Q: What is the ML-estimated coefficient of thermal expansion of Zr3Ho4Se12?
A: 14 10⁻⁶/K.

The tabulated ML-estimated linear expansion coefficient of Lu0.99P0.01B1.99 is 6.3 10⁻⁶/K.

DyGdO3 has a room-temperature ML-estimated linear thermal expansion coefficient of 5.7 10⁻⁶/K.

Working with RuP3? Remember its ML-estimated coefficient of linear thermal expansion is 3.0 10⁻⁶ K⁻¹.